* Ge$_{0.5}$Si$_{0.5}$/Ge$_{0.0625}$Si$_{0.9375}$ heterostructure, pseudomorphic on GaP(110): ML-HSE06 + SOC (remark: this method failed a lab check) hole barrier from the first layer into the second 0.5 eV
* orthorhombic KO$_{13}$Ru$_{3}$W (space group P2$_{1}$2$_{1}$2): ML-r²SCAN+rVV10 formation energy -1.3 eV/atom
* NaAg2PS4 (space group I-42m), at 300 K: ML-r²SCAN+rVV10 isotopically pure lattice thermal conductivity 0.5 W/(m K)
* Al$_{0.8125}$In$_{0.1875}$As/Ga$_{0.3125}$Al$_{0.6875}$As heterostructure, pseudomorphic on In$_{0.875}$Ga$_{0.125}$P(110): ML-HSE06 + SOC (remark: this method failed a lab check) electron barrier from the first layer into the second -0.1 eV
* cubic Nb (niobium metal) (space group Pm$\bar{3}$n), dilute-limit Mn incorporation: ML-r2SCAN meta-GGA heat of solution from its element 0.1 eV
* monoclinic CdNiO$_{6}$SrW (space group Pc): ML-r²SCAN+U and HSE06 static dielectric constant 20
* amorphous Ti56Zr39Al5 oxide: ML-r²SCAN with HSE06's shift (remark: a learned potential made the glass; this method failed a lab check) predicted Tauc gap 4.2 eV
* orthorhombic BeAl$_{2}$O$_{4}$ (beryllium aluminum oxide) (space group Pmma): ML-r2SCAN meta-GGA static dielectric constant 9